Estimates, from a fitted model

For each compound: ML-estimated coefficient of thermal conductivity [W m⁻¹ K⁻¹]; ML-estimated fusion temperature [kelvin]; ML-estimated volume per atom [Å³]; ML-estimated bulk modulus [GPa]; ML-estimated enthalpy of formation [eV per atom]
Ba0.92Ni4Sn3.81Sb8.19 [Im-3, no. 204] is 14 1081 23.6 79 -0.32
Hf3Ni3Sn0.5Sb3.5 is 3.3 1745 19.12 123 -0.71
Mg4GdB3O10 [Cm] is 3.3 1700 10.21 139 -3.1
Ba0.2Ca0.8SnO3 is 3.2 2115 12.69 166 -2.6
K2Fe12P7 is 4.2 1427 13.62 111 -0.44
LiMnBi is 4.0 984 22.8 34.6 -0.31
Al2Hg3In6S15 is 1.2 1193 22.1 70 -0.76
AlYZn is 21 1389 20.6 73 -0.53